Estimated by a model fitted to DFT

With ML-predicted r2SCAN+rVV10, we obtain for Ti2GaN(0001) grown on Co2MnSi(211) a work of separation (WoS) of 4.71 J/m2.

With ML-predicted r2SCAN+rVV10, we obtain for K(110)/CaF2(110) (fluorite structure) (remark: this method failed a lab check: a work of adhesion's change between two substrates) an interfacial cleavage energy of 0.39 J/m2.

With ML-predicted r2SCAN+rVV10, we obtain for CaGeN2(001) grown on Y3TaO7(010) a work of separation (WoS) of 1.98 J/m2.

With ML-predicted r2SCAN+rVV10, we obtain for NbO(100) grown on BaNbO3(100) a work of separation (WoS) of 4.43 J/m2.

Calculations on LaGa2(10-12) grown on ThOTe(001) with ML-predicted r2SCAN+rVV10 (remark: this method failed a lab check: work of separation) yield a work of separation (WoS) of 0.97 J/m2.

With ML-predicted r2SCAN+rVV10, we obtain for Bi2Te3(0001) grown on Ge2ON2(110) a work of separation (WoS) of 0.45 J/m2.

Calculations on V2AlC(0001) grown on PrMg2(111) with ML-predicted r2SCAN+rVV10 yield a work of separation (WoS) of 2.84 J/m2.

With ML-predicted r2SCAN+rVV10, we obtain for NbIr(100) grown on Sm(0001) a work of separation (WoS) of 4.08 J/m2.

With ML-predicted r2SCAN+rVV10, we obtain for TiPtSn(110) grown on HfS2(0001) a work of separation (WoS) of 0.82 J/m2.

Calculations on Pnma Sr3GeO(100) on Fm-3m SrCl2(110) with ML-predicted r2SCAN+rVV10 yield a work of separation (WoS) of 0.71 J/m2.

Calculations on ScPt(110) grown on ZnGeN2(010) with ML-predicted r2SCAN+rVV10 (remark: this method failed a lab check: work of separation) yield a work of separation (WoS) of 2.7 J/m2.

Calculations on Pd(110) grown on Pd2B(010) with ML-predicted r2SCAN+rVV10 yield a work of separation (WoS) of 3.63 J/m2.